{"compound": "LaPd₄Zn₁₂", "space_group": "P6̄m2, #187", "method": "ML-r2SCAN", "v_m [km s⁻¹]": 1.99}
{"compound": "Mo₃NZr₆", "space_group": "Cmc2₁, #36", "method": "ML-r2SCAN", "v_m [km s⁻¹]": 3.07}
{"compound": "LaCrO3", "space_group": "Pnma", "method": "ML-r2SCAN+U", "v_m [km s⁻¹]": 4.24}
{"compound": "In₂MnPd₅Ti₅Zn", "space_group": "P4/mmm, #123", "method": "ML-r2SCAN", "v_m [km s⁻¹]": 2.71}
{"compound": "GaMg₆Sb₅", "space_group": "P2/m, #10", "method": "ML-r2SCAN", "v_m [km s⁻¹]": 2.36}
{"compound": "Ba₂CaF₁₄Fe₂Hg", "space_group": "C2/c, #15", "method": "ML-r2SCAN+U", "v_m [km s⁻¹]": 2.50}
{"compound": "Al₆Au₄Ba₂GaZn", "space_group": "P4/mmm, #123", "method": "ML-r2SCAN", "v_m [km s⁻¹]": 2.42}
{"compound": "Hf₈Mo₃Tm", "space_group": "Cm, #8", "method": "ML-r2SCAN", "v_m [km s⁻¹]": 2.37}
{"compound": "Ag₄In₄La₂Pt₄Zr₅", "space_group": "Pbam, #55", "method": "ML-r2SCAN", "v_m [km s⁻¹]": 2.43}
{"compound": "BrGa₃Na₄O₁₂Si₃ sodalite", "method": "ML-r2SCAN", "v_m [km s⁻¹]": 3.20}
{"compound": "Ca₂Se₃Sr", "space_group": "Immm, #71", "method": "ML-r2SCAN+rVV10", "v_m [km s⁻¹]": 3.20}
{"compound": "AlLa₂Mg", "space_group": "R3̄m, #166", "method": "ML-r2SCAN", "v_m [km s⁻¹]": 2.52}
{"compound": "CuF₈H₂₈N₁₀Se₂₀", "space_group": "Pm, #6", "method": "ML-r2SCAN+rVV10", "v_m [km s⁻¹]": 1.80}
{"compound": "Rb2CaY2ScSb2", "space_group": "P2/m", "method": "ML-r2SCAN+rVV10", "v_m [km s⁻¹]": 2.06}
{"compound": "V2CrBe", "space_group": "P4/mmm", "method": "ML-r2SCAN", "v_m [km s⁻¹]": 4.48}
{"compound": "orthorhombic Ba₂Cu₃DyO₇", "method": "ML-r2SCAN", "v_m [km s⁻¹]": 3.38}